# Predictions of a model fitted to DFT for real and hypothetical materials (not first-principles results)

ML-r2SCAN with HSE06's shift run on non-crystalline GeO₂–TiO₂–Ta₂O₅ (48 mol% GeO₂, 35.1 mol% TiO₂, 17 mol% Ta₂O₅) (remark: a learned potential made the glass; this method failed a lab check) finished: predicted Tauc gap = 4.56 eV
ML-r2SCAN+U run on MgMn(SO₄)₂ in C2/m finished: electron band mass = 0.82 mₑ
ML-r2SCAN+rVV10 run on non-crystalline Ge₂₃P₁₇Te₆₀ (at.%) (remark: a learned potential made the glass) finished: E = 22.5 GPa
ML-r2SCAN+rVV10 with HSE06 band edges run on P2/c LuTaO4(11-1) on Fd-3m MgSc2S4(100) finished: valence band offset Ev(LuTaO₄) − Ev(MgSc₂S₄) = -1.97 eV
ML-r2SCAN run on MnCo6Mg5 in Cmmm finished: free-carrier plasma frequency = 2.81 eV
ML-r2SCAN run on YCoPd₂Ga₄ in R3̄m finished: compression modulus = 111 GPa
ML-r2SCAN run on K₃Ho(PO₄)₂ in P2₁/m, (201̄) surface, from the bulk band edges (remark: 4f levels left out) finished: ionization potential (IP) = 5.15 eV
ML-r2SCAN with HSE06's shift run on non-crystalline Hf₀.₇₃La₀.₂₂Zr₀.₀₅O₀.₉₃N₀.₆₄ (remark: a learned potential made the glass; this method failed a lab check) finished: predicted Tauc gap = 3.35 eV